Estimates for ideal, clean interfaces

[ML-r2SCAN+rVV10] Sr (001)/BN (110) (zinc blende type) stack (remark: this method failed its lab check): separation work = 1.23 J/m2